These calculated values have been blurred a little, so none is exact

approximate HSE gives N on Se's site next to O on Se's site in 2H-WSe2 (space group P63/mmc) a pairing energy (> 0 is attractive) for EF at the VBM of 0.04 eV. approximate HSE predicts that the In-Si pair (In_Hf–Si_Hf) in baddeleyite-type hafnium oxide (remark: some electrons of In_Hf–Si_Hf(-3) may be the host's own; some electrons of Si_Hf(-2) may be the host's own) has a pairing energy (> 0 is attractive) for (In_Hf–Si_Hf)³⁻ formed from In_Hf⁻ + Si_Hf²⁻ of 0.52 eV. approximate HSE gives the Sn-F pair (Sn_Ga–F_i) in wurtzite gallium nitride (space group P63mc) (remark: F_i can rearrange into a lower defect) a pairing energy (> 0 is attractive) for EF at the VBM of -0.1 eV. approximate HSE gives a carbon divacancy (V_C–V_C) in 3C-silicon carbide a pairing energy (> 0 is attractive) for (V_C–V_C)⁴⁺ formed from V_C²⁺ + V_C²⁺ of -1.18 eV. approximate HSE predicts that the Li-Sn pair (Li_Zn–Sn_Zn) in wurtzite zinc oxide (space group P63mc) (remark: a level of Li_Zn(0) may be missing; Li_Zn probably holds its hole too weakly here) has a pairing energy (> 0 is attractive) for neutral pair from neutral constituents of 3.4 eV. approximate HSE predicts that the F-Fe pair (F_O–Fe_Ga) in beta-gallium oxide (space group C2/m) has a pairing energy (> 0 is attractive) for EF at midgap of -0.59 eV. approximate HSE gives the Si-Te pair (Si_In–Te_As) in CuAu-type InGaAs2 (compositionally ordered alloy) a pairing energy (> 0 is attractive) for neutral pair from neutral constituents of -0.49 eV. approximate HSE gives the C-Ta pair (C_O–Ta_Zr) in monoclinic zirconia (space group P21/c) a pairing energy (> 0 is attractive) for (C_O–Ta_Zr)⁻ formed from C_O²⁻ + Ta_Zr⁺ of 1.08 eV. approximate HSE predicts that N on P's site next to Te on P's site in zinc-blende GaP (space group F-43m) has a pairing energy (> 0 is attractive) for neutral pair from neutral constituents of 0.52 eV. approximate HSE predicts that the Sn-Sn pair (Sn_Ga–Sn_In) in IGZO (InGaZnO4) (space group P2/m) (compositionally ordered alloy) has a pairing energy (> 0 is attractive) for neutral pair from neutral constituents of -1.02 eV. approximate HSE predicts that La on Zr's site next to W on Hf's site in HfZrO4 (space group Pc) (an ordered alloy) (remark: some electrons of La_Zr–W_Hf(-4) may be the host's own; some electrons of W_Hf(-3) may be the host's own) has a pairing energy (> 0 is attractive) for (La_Zr–W_Hf)⁴⁻ formed from La_Zr⁻ + W_Hf³⁻ of -0.04 eV. approximate HSE predicts that the Si-Si pair (Si_In–Si_In) in zinc-blende indium phosphide has a pairing energy (> 0 is attractive) for neutral pair from neutral constituents of -1.39 eV. approximate HSE predicts that the O-Ta pair (O_S–Ta_W) in tungstenite (tungsten disulfide) (space group P63/mmc) has a pairing energy (> 0 is attractive) for (O_S–Ta_W)⁻ formed from O_S⁰ + Ta_W⁻ of -0.15 eV. approximate HSE predicts that the Si-vacancy pair (Si_Al–V_Al) in zinc-blende aluminum arsenide (space group F-43m) (remark: Si_Al–v_Al can rearrange into a lower defect; v_Al can rearrange into a lower defect) has a pairing energy (> 0 is attractive) for (Si_Al–V_Al)⁰ formed from Si_Al⁺ + V_Al⁻ of 1.03 eV. approximate HSE predicts that the N-Zn pair (N_O–Zn_Al) in sapphire (alumina) (remark: N_O–Zn_Al(+4) may not be converged) has a pairing energy (> 0 is attractive) for (N_O–Zn_Al)⁴⁺ formed from N_O³⁺ + Zn_Al⁺ of 1.76 eV. approximate HSE predicts that the N-H pair (N_S–H_i) in 2H-molybdenum disulfide (space group P63/mmc) has a pairing energy (> 0 is attractive) for EF at the VBM of 2.46 eV. approximate HSE gives the Mg-Cu pair (Mg_Si–Cu_i) in alpha-quartz silica (remark: Mg_Si–Cu_i(+1) can rearrange into a lower defect; Mg_Si–Cu_i can rearrange into a lower defect; the host may rearrange around Mg_Si(0)) a pairing energy (> 0 is attractive) for (Mg_Si–Cu_i)⁺ formed from Mg_Si⁰ + Cu_i⁺ of 3.01 eV. approximate HSE gives the C-vacancy pair (C_Si–V_Si) in zinc-blende SiGe (space group F-43m) (compositionally ordered alloy) (remark: C_Si–v_Si can rearrange into a lower defect; C_Si(0) can rearrange into a lower defect) a pairing energy (> 0 is attractive) for (C_Si–V_Si)⁻ formed from C_Si⁰ + V_Si⁻ of -0.05 eV. approximate HSE gives Si on B's site next to Si on B's site in BN (space group F-43m) a pairing energy (> 0 is attractive) for neutral pair from neutral constituents of 2.84 eV. approximate HSE gives S on C's site next to Sn on C's site in C (space group Fd-3m) (remark: S_C–Sn_C(-1) has rearranged away from the named sites; the host may rearrange around S_C–Sn_C(-1); S_C–Sn_C(-1) may not be converged) a pairing energy (> 0 is attractive) for (S_C–Sn_C)⁻ formed from S_C⁻ + Sn_C⁰ of 2.01 eV. approximate HSE gives Be on Al's site next to a vacancy of N in wurtzite AlN (space group P63mc) a pairing energy (> 0 is attractive) for (Be_Al–V_N)²⁺ formed from Be_Al⁰ + V_N²⁺ of 2.82 eV. approximate HSE predicts that the vacancy-H pair (V_O–H_i) in zircon (ZrSiO4) has a pairing energy (> 0 is attractive) for neutral pair from neutral constituents of 2.31 eV. approximate HSE predicts that the Mg-F pair (Mg_In–F_i) in bixbyite indium oxide (remark: Mg_In–F_i can rearrange into a lower defect; F_i can rearrange into a lower defect) has a pairing energy (> 0 is attractive) for (Mg_In–F_i)²⁻ formed from Mg_In⁻ + F_i⁻ of -0.14 eV. approximate HSE predicts that the Ge-O pair (Ge_La–O_i) in hexagonal lanthanum oxide (space group P-3m1) has a pairing energy (> 0 is attractive) for (Ge_La–O_i)⁻ formed from Ge_La⁺ + O_i²⁻ of 0.78 eV.